Estimates, from a fitted model

Columns: ML-estimated formation enthalpy [eV/atom]; ML-estimated average volume per atom [Å³]; ML-estimated Debye temperature [kelvin]
EuF₄Rb | -3.8 16.9 259
Pd₁.₃Ge₀.₇ | -0.55 14.8 256
La₃As₄ | -1.4 26 262
Ba2MgF6 | -4.1 15.1 337
Nb4Cu6Pb3O22 | -1.6 12.5 342
N₃Pd | 0.64 12.7 273
SiY₃ | -0.55 27 296
V1.97Mo0.03O3 | -2.5 9.9 591
BeBiF₅ | -2.8 13.8 261
SmOF | -4.2 14.2 395
FeI3 | -0.30 36 120
RbPrH₄ | -0.51 17.2 250
MgO₄ | -1.1 11.4 521
TlTi₃ | -0.12 18.1 297
Sr₃Sb₂ | -1.1 37 198
Ag₃PbI₄Cl₁₃ | -0.51 30 119